ML-hybrid DFT (HSE06) gives F vacancy in BaSr2AlO4F (space group I4/mcm) (remark: further charges may be stable) a trap depth E_c − E_t (+/0) of 3.0 eV.
ML-r2SCAN with HSE06 band edges gives Sn on Al's site in Ra3Al2O6 (space group I4/mmm) (remark: further charges may be stable) a trap depth E_c − E_t (+/0) of 0.4 eV.
ML-r2SCAN with HSE06 band edges gives Zn on N's site in Zn2TaN3 (space group Cmc21) (remark: further charges may be stable) a trap depth E_c − E_t (+/0) of 1.0 eV.
ML-DD-RSH-CAM gives the F vacancy in FGa₃Mg₅O₉ (space group Pnma) (remark: further charges may be stable) a trap depth E_c − E_t (+/0) of 1.7 eV.
ML-r2SCAN+rVV10 with HSE06 band edges predicts that Ga on Se's site in AlSiSe3 (space group P-31m) (remark: further charges may be stable) has a trap depth E_c − E_t (+/0) of 1.1 eV.
ML-r2SCAN with HSE06 band edges predicts that a Tm substitutional on Cd in Cd₂GeP₄Zr (space group P1) (remark: further charges may be stable; 4f levels left out) has a trap depth E_c − E_t (+/0) of 0.1 eV.
ML-hybrid DFT (HSE06) predicts that a Sr substitutional on Ag in Ag₂SnTe₄Zn (space group I4̄) (remark: further charges may be stable) has a trap depth E_c − E_t (+/0) of 0.0 eV.
ML-hybrid DFT (HSE06) predicts that a Gd substitutional on Zn in P₃SbSi₂Zn₂ (space group C2) (remark: further charges may be stable; 4f levels left out) has a trap depth E_c − E_t (+/0) of 0.1 eV.
ML-r2SCAN with HSE06 band edges gives a Mn substitutional on Ca in BiCa₃N (space group Pm3̄m) (remark: further charges may be stable) a trap depth E_c − E_t (+/0) of 0.9 eV.
ML-hybrid DFT (HSE06) gives H in an interstitial position in Cl₂NbS₂ (space group P1̄) (remark: further charges may be stable) a trap depth E_c − E_t (+/0) of 1.9 eV.
ML-DD-RSH-CAM predicts that the P vacancy in Cs₄In₃Li₃P₆Rb₂ (space group Cm) (remark: further charges may be stable) has a trap depth E_c − E_t (+/0) of 0.6 eV.
ML-r2SCAN with HSE06 band edges predicts that a W substitutional on Nb in LuNb₂O₈Sc (space group Pca2₁) (remark: further charges may be stable) has a trap depth E_c − E_t (+/0) of 1.1 eV.
ML-hybrid DFT (HSE06) gives Sn on As's site in MgCdAs4 (space group P2221) (remark: further charges may be stable) a trap depth E_c − E_t (+/0) of 1.2 eV.
ML-r2SCAN with HSE06 band edges gives Pb on Ga's site in LaGaO3 (space group Pnma) (remark: further charges may be stable) a trap depth E_c − E_t (+/0) of 1.9 eV.
ML-r2SCAN with HSE06 band edges predicts that an O interstitial in calcium metasilicate (space group P1̄) (remark: further charges may be stable) has a trap depth E_c − E_t (+/0) of 5.6 eV.
ML-hybrid DFT (HSE06) predicts that a F substitutional on O in O₁₆PdSi₇ (space group C2) (remark: further charges may be stable) has a trap depth E_c − E_t (+/0) of 1.9 eV.
ML-r2SCAN with HSE06 band edges predicts that a Cl substitutional on O in O₆Sb₃Ti (space group R3̄) (remark: further charges may be stable) has a trap depth E_c − E_t (+/0) of 0.6 eV.
ML-hybrid DFT (HSE06) gives a F substitutional on S in Cu₂GeHgS₄ (space group Pmn2₁) (remark: further charges may be stable) a trap depth E_c − E_t (+/0) of 0.0 eV.
ML-hybrid DFT (HSE06) gives an O interstitial in O₈V₂W (space group Cmm2) (remark: further charges may be stable) a trap depth E_c − E_t (+/0) of 1.0 eV.
ML-DD-RSH-CAM predicts that the F vacancy in F₂H₄MnN₂ (space group C2/m) (remark: further charges may be stable) has a trap depth E_c − E_t (+/0) of 2.0 eV.
ML-DD-RSH-CAM predicts that P vacancy in BeIn2SnP4 (space group I-42m) (remark: further charges may be stable) has a trap depth E_c − E_t (+/0) of 1.0 eV.
ML-hybrid DFT (HSE06) gives S on Cu's site in Sc12Cu6Te13S5 (space group Pnnm) (remark: further charges may be stable) a trap depth E_c − E_t (+/0) of 0.7 eV.
ML-r2SCAN+rVV10 with HSE06 band edges predicts that a Pm substitutional on Hg in HgSe₃Zn₂ (space group Cc) (remark: further charges may be stable; 4f levels left out) has a trap depth E_c − E_t (+/0) of 0.0 eV.
ML-hybrid DFT (HSE06) predicts that a S interstitial in BeS₄Sb₂ (space group Fd3̄m) (remark: further charges may be stable) has a trap depth E_c − E_t (+/0) of 1.2 eV.
ML-r2SCAN with HSE06 band edges gives a S interstitial in HgS₄Zn₃ (space group P4̄3m) (remark: further charges may be stable) a trap depth E_c − E_t (+/0) of 1.7 eV.
ML-hybrid DFT (HSE06) predicts that an Al substitutional on Be in BeCdTe₂ (space group Pna2₁) (remark: further charges may be stable) has a trap depth E_c − E_t (+/0) of 0.4 eV.
ML-DD-RSH-CAM predicts that Se on the Bi site in bismuth triselenide (space group C2/m) (remark: further charges may be stable) has a trap depth E_c − E_t (+/0) of 0.3 eV.
ML-DD-RSH-CAM predicts that a Br substitutional on Se in Nb₂Pd₃Se₈ (space group Pbam) (remark: further charges may be stable) has a trap depth E_c − E_t (+/0) of 0.2 eV.
ML-r2SCAN+rVV10 with HSE06 band edges predicts that a N substitutional on Se in zinc(II) selenide (space group P3₂21) (remark: further charges may be stable) has a trap depth E_c − E_t (+/0) of 2.0 eV.
ML-hybrid DFT (HSE06) predicts that a Co substitutional on Sc in AsS₃Sc (space group Pnma) (remark: further charges may be stable) has a trap depth E_c − E_t (+/0) of 1.3 eV.
ML-hybrid DFT (HSE06) predicts that Co on the Zn site in AgCoSe₃Zn (space group Cm) (remark: further charges may be stable) has a trap depth E_c − E_t (+/0) of 1.2 eV.
ML-r2SCAN+rVV10 with HSE06 band edges gives a Sn substitutional on P in diphosphorus triselenide (space group P2₁/c) (remark: further charges may be stable) a trap depth E_c − E_t (+/0) of 1.7 eV.